Machine-learning estimates, not calculations

crystal; functional; remark; work of separation [J/m²]
AlInAs2(100) (P-4m2) [zincblende (110)] deposited on GeTe(110) (Fm-3m); estimated r2SCAN+rVV10; -; 0.87
TiO2(100) (rutile type)/NiAl(110) interface; estimated r2SCAN+rVV10; this method failed a lab check: a work of adhesion's change between two substrates; 0.75
I-4m2 KGa3(112) on Pnnm CaCl2(110); estimated r2SCAN+rVV10; -; 0.49
TiSe2(0001) (P-3m1) deposited on Li(110) (Im-3m); estimated r2SCAN+rVV10; -; 1.9
Pnma Fe3C(010) on P63/mmc Zn(0001); estimated r2SCAN+rVV10; -; 3.28
TlBiTe2(0001) (R-3m) deposited on Ag2BaS2(0001) (P-3m1); estimated r2SCAN+rVV10; -; 0.55
PaAs(100) (Fm-3m) deposited on SrZrO3(010) (Pnma); estimated r2SCAN+rVV10; this method failed a lab check: work of separation; 2.02
Pnma Cr3C2(100) on I4/mmm TiGa3(001); estimated r2SCAN+rVV10; -; 4.04
TiC(100) (Fm-3m) deposited on BaAl2Te4(100) (P4/nbm); estimated r2SCAN+rVV10; this method failed a lab check: work of separation; 0.3
CaSnO3(100) (Pnma) deposited on PbTiO3(110) (Pm-3m); estimated r2SCAN+rVV10; -; 2.82
C(100) (Fd-3m) deposited on HfO2(100) (P42/nmc); estimated r2SCAN+rVV10; -; 1.35
WSi2(001) (I4/mmm) deposited on MoP(0001) (P-6m2); estimated r2SCAN+rVV10; -; 5.15
Sn(110) (I41/amd) deposited on Na3P(0001) (P63/mmc); estimated r2SCAN+rVV10; this method failed a lab check: work of separation; 1.03
Co2Si(100) (Pnma) deposited on Ca2Ge(100) (Pnma); estimated r2SCAN+rVV10; this method failed a lab check: work of separation; 2.2
RuAl(100) (Pm-3m) deposited on CdS(110) (F-43m); estimated r2SCAN+rVV10; this method failed a lab check: work of separation; 2.56
Fd-3m Ge(110) on P-3m1 CaZn2As2(10-11); estimated r2SCAN+rVV10; -; 0.75